Task: estimate the ML-r2SCAN+rVV10 result for orthorhombic Ag3Sn(001)/rhombohedral B6O(10-11) (remark: this method failed a lab check).
Answer: work of separation 2.13 J m-2

Q: What does ML-r2SCAN+rVV10 give for the (001) surface of Ba2PtAg (space group Amm2)?
A: The E_surf is 0.42 J m-2.

Task: estimate the ML-DFT-r2SCAN result for Na8Li3CuGe4S12 (space group P21/c) (remark: without LO-TO splitting).
Answer: highest optical phonon frequency at Γ 444 cm⁻¹

Task: estimate the ML-r2SCAN+U result for rhombohedral La3EuZr4O14 (space group #166).
Answer: heat of formation -3.79 eV atom⁻¹

Q: What does ML-DFT-r2SCAN give for tetragonal Na2Cu(NO3)4 (space group #82)?
A: The ε(0) is 5.53.

Q: What does ML-DFT-HSE06 give for P on Si's site in Cu2CdSiSe2S2 (space group C2) (remark: further charges may be stable)?
A: The charge-state transition level (0/-1) referenced to the VBM is 1.66 eV.

Q: What does ML-r2SCAN+U give for monoclinic Sm2CoPdO6 (space group #14)?
A: The average electron effective mass is 2.59 m₀.

Task: estimate the ML-DFT-HSE06 result for orthorhombic PbTi3O8 (space group #25).
Answer: ε(0) 61.9

Q: What does ML-DFT-r2SCAN give for the HfGa2/InGaAs2(001) contact?
A: The interface energy is 0.68 J m-2.

Q: What does ML-RPBE give for the (101) facet of monoclinic Y2Mn2Si2C (space group #12)?
A: The RPBE adsorption energy of H is -0.59 eV.

Task: estimate the ML-r2SCAN on a learned potential's paths result for Mg migration by the interstitial mechanism in Mg2SnBiP4 (space group I-4) (charge: 2, path: the easiest).
Answer: migration energy 0.61 eV

Q: What does ML-r2SCAN+rVV10 give for orthorhombic SrY2O4(100)/hexagonal MnSb(10-10), fit 2 (remark: this method failed a lab check)?
A: The work of separation is 0.61 J m-2.